Machine-learning estimates for materials that may not exist (not first-principles results)

[ML-r²SCAN+rVV10 with HSE06 band edges] Au(001) on Ca-ended CaTiO3(010) (orthorhombic perovskite structure): Schottky barrier to the conduction band = 1.90 eV
[ML-r²SCAN+U] HfV4In3O4F12 (C2/m): elastic shear modulus = 25.3 GPa